ML estimates for materials that may not exist (not calculations)

We ran ML-HSE06 on non-crystalline 45Al2O3–21.7La2O3–26.7MgO–6.7SiO2 (mol%) (remark: a learned potential made the glass) and found that its estimated E_g including tail states is 5.19 eV.
When amorphous Si61Sc34Ti5 oxynitride with 30% N is calculated with ML-HSE06 (remark: a learned potential made the glass), the estimated E_g including tail states is 3.76 eV.
We ran ML-r²SCAN on amorphous Si70Y22Al8 oxide (remark: a learned potential made the glass) and found that its estimated E_g including tail states is 4.76 eV.
We ran ML-HSE06 on non-crystalline 34.2Ga2O3–65.8TiO2 (mol%) (remark: a learned potential made the glass) and found that its estimated E_g including tail states is 4.17 eV.
We ran ML-r2SCAN+D3 on non-crystalline Sb16Te84 (remark: a learned potential made the glass) and found that its estimated E_g excluding tail states is 0.85 eV.
We ran ML-r2SCAN+D3 on non-crystalline Ge37Si16Ga6Se41 (remark: a learned potential made the glass) and found that its estimated E_g excluding tail states is 1.44 eV.
When non-crystalline Ge31Si7Sb8Se54 is calculated with ML-HSE06 (remark: a learned potential made the glass), the estimated E_g excluding tail states is 1.96 eV.
When non-crystalline 43.9Ga2O3–56.1TiO2 (mol%) is calculated with ML-HSE06 (remark: a learned potential made the glass), the estimated E_g including tail states is 4.24 eV.